Surrogate-model predictions

ML-HSE06 run on monoclinic HfO2 [P21/c], As on O's site next to F on O's site finished: complex binding energy (positive = bound) for Fermi level at the conduction band minimum = 0.83 eV